Estimates for ideal, clean interfaces

| Compound | Functional | Remark | Work of separation [J/m²] |
|---|---|---|---|
| titanium(0001)/indium arsenide (100) interface | estimated r2SCAN+rVV10 | this method failed a lab check: work of separation | 2.87 |
| Pm-3m TiTc(110) on Fm-3m BaS(100) | estimated r2SCAN+rVV10 | this method failed a lab check: work of separation | 1.31 |
| vanadium phosphide (10-10)/niobium carbide (100) interface | estimated r2SCAN+rVV10 | - | 2.32 |
| P6/mmm ThIr5(10-10) on Pm-3m MgAu(110) | estimated r2SCAN+rVV10 | - | 2.98 |
| BaMoO3(111)/HfIr3(111) interface | estimated r2SCAN+rVV10 | - | 4.65 |
| I4/mmm VNi3(001) on I-42d MgGeP2(001) | estimated r2SCAN+rVV10 | this method failed a lab check: work of separation | 3.48 |
| CZTS(001)/strontium titanate (100) interface | estimated r2SCAN+rVV10 | - | 1.16 |
| I4/m Hf5Te4(110) on P63mc MgTe(10-10) | estimated r2SCAN+rVV10 | this method failed a lab check: work of separation | 0.75 |
| hexagonal gallium nitride (10-10)/rhombohedral indium monoselenide (0001) interface | estimated r2SCAN+rVV10 | - | 0.36 |
| cubic tantalum nitride (100)/barium hexafluoronickelate(IV) (10-10) interface | estimated r2SCAN+rVV10 | this method failed a lab check: work of separation | 3.38 |
| TaIr3(111)/titanium disilicide (010) [Fddd] interface | estimated r2SCAN+rVV10 | - | 4.55 |
| NdCd(100)/Co2FeAl(110) interface | estimated r2SCAN+rVV10 | - | 3.1 |
| platinum digermanide (010)/indium phosphide (110) interface | estimated r2SCAN+rVV10 | this method failed a lab check: work of separation | 1.14 |
| CuRhO2(01-12)/iron trigallide (001) interface | estimated r2SCAN+rVV10 | - | 2.1 |
| trinickel phosphide (100)/ruthenium dioxide (110) interface | estimated r2SCAN+rVV10 | - | 2.38 |
| P63/mmc Ti2AlC(0001) on P63/mcm Y5Si3(10-10) | estimated r2SCAN+rVV10 | - | 3.31 |
| TbHg(111)/ruthenium(10-10) interface | estimated r2SCAN+rVV10 | - | 3.73 |
| titanium dioxide (110) [P4_2/mnm]/KSmS2(10-14) interface | estimated r2SCAN+rVV10 | - | 0.7 |
| Imm2 Cu2SnTe3(010) on P4/mmm NbIr(110) | estimated r2SCAN+rVV10 | - | 2.42 |
| CuAu(101) on TaSi2(10−11) (C40 structure) | estimated r2SCAN+rVV10 | this method has passed no lab check, and failed one on pairs that react | 2.75 |
| C2/m MnPS3(001) on R-3m Ge4As2Te7(0001) | estimated r2SCAN+rVV10 | - | 0.23 |
| cubic carbon(110)/lithium sulfide (110) interface | estimated r2SCAN+rVV10 | - | 0.86 |
| YAg(111)/potassium chloride (100) interface | estimated r2SCAN+rVV10 | this method failed a lab check: work of separation | 0.58 |
| ZrRh3(110)/V3B2(100) interface | estimated r2SCAN+rVV10 | - | 5.79 |